Surrogate-model predictions

At the ML-predicted HSE06 level, Be on the Hf sublattice as a nearest neighbour of Ta substituting for Hf in monoclinic HfO2 shows a binding energy (positive if they attract) (Be_Hf(+1) + Ta_Hf(+1) → Be_Hf–Ta_Hf(+2)) of 0.11 eV.
At the ML-HSE06 level, the nearest-neighbour configuration of a vacancy left by a missing Al atom and the Al monovacancy in alpha-Al2O3 (R-3c) shows an energy gain upon v_Al(0) + v_Al(0) → v_Al–v_Al(0) of 1.46 eV.